formula	symmetry	functional	remark	result
a-SiO2/(Pm,Ta)Ox/a-HfO2 (Pm:Ta = 75:25 in the interlayer)	-	ML-r2SCAN	a learned potential made the glass; this method failed a lab check; the HfO2 is largely crystalline	threshold shift -0.401 V
MgCuF4	#140	ML-PBEsol+U	without LO-TO splitting	highest zone-center phonon 540 cm⁻¹
CdBi2O(1 1 0) slab	#10	ML-RPBE	-	adsorption energy of H by RPBE -0.02 eV
K0.5Ag0.5TaO3/Ba0.5Pb0.5Hf0.5Ti0.5O3, strained to Ba0.5Ca0.5HfO3 (001)	-	an ML model of a dielectric-dependent hybrid+SOC	this method failed a lab check	hole barrier from the first layer into the second -0.30 eV
Ir5In3	#65	ML-r2SCAN	-	plasma frequency 3.75 eV
Hf(0001) on top of BiOCl(001)	-	ML-r2SCAN+rVV10 with HSE06 band edges	-	electron barrier 0.08 eV
amorphous TeTaON (28.9 at.% Te, 4.3 at.% Ta, 63.5 at.% O and 3.3 at.% N)	-	ML-r2SCAN	a learned potential made the glass	formation energy -1.58 eV/atom
NbMn2Rh3(3 1 0) slab	#65	ML-r2SCAN	-	work function 4.38 eV
La7V3Ni3Sn3O24	#148	ML-r2SCAN+U, with HSE06's ε∞	-	static dielectric constant 25.9
hexagonal TaB2(0001)/monoclinic LaNbO4(010) stack	-	ML-r2SCAN+rVV10 with HSE06 band edges	this method failed a lab check	electron barrier 0.81 eV
rhombohedral Sb(0001)/orthorhombic SrZrO3(001) stack	-	ML-r2SCAN+rVV10 with HSE06 band edges	this method failed a lab check	electron barrier 2.20 eV
WRuB4	Pmma	ML-r2SCAN	-	phonon-limited resistivity at 300 K 12.8 μΩ cm